PtS4 [P2_1/c, #14] was studied in ML-r2SCAN+rVV10, where its plasma frequency equals 1.60 eV.
ScIrGa [P-62m] was studied in ML-DFT (r2SCAN), where its plasma frequency equals 3.33 eV.
Hf2ZrSi4 [I4/mmm, #139] was studied in ML-DFT (r2SCAN), where its plasma frequency equals 4.03 eV.
Within ML-DFT (r2SCAN), WPt3Pd7V [Amm2, #38] is found to have a plasma frequency of 3.20 eV.
Sc2HfCa [R3m] was studied in ML-DFT (r2SCAN), where its plasma frequency equals 2.04 eV.
Ga2Rh5Fe [I4/mmm, #139] was studied in ML-DFT (r2SCAN), where its plasma frequency equals 3.41 eV.
Within ML-DFT (r2SCAN), AlPtBa [C2/m, #12] is found to have a plasma frequency of 3.43 eV.
Within ML-DFT (r2SCAN), Al2Pd2TiMg [P-3m1, #164] is found to have a plasma frequency of 4.33 eV.
Ga2Bi4As3PPt10 [P4/mbm, #127] was studied in ML-DFT (r2SCAN), where its plasma frequency equals 4.09 eV.
CsRbTl2Au2 [P21/c] was studied in ML-DFT (r2SCAN), where its plasma frequency equals 1.80 eV.
Sn6Te5Pd3S6 [P63/mmc] was studied in ML-DFT (r2SCAN), where its plasma frequency equals 1.86 eV.
In4Au4Ca3 [Immm, #71] was studied in ML-DFT (r2SCAN), where its plasma frequency equals 4.52 eV.
Ir6HfV [P-6m2, #187] was studied in ML-DFT (r2SCAN), where its plasma frequency equals 4.69 eV.
Within ML-DFT (r2SCAN), PtNi5Co10Fe4Ga4 [Pbam, #55] is found to have a plasma frequency of 4.46 eV.
Cu12LiSiGe4 [Pmmm, #47] was studied in ML-DFT (r2SCAN), where its plasma frequency equals 5.95 eV.
PtNi3Fe12 [R3, #146] was studied in ML-DFT (r2SCAN), where its plasma frequency equals 5.07 eV.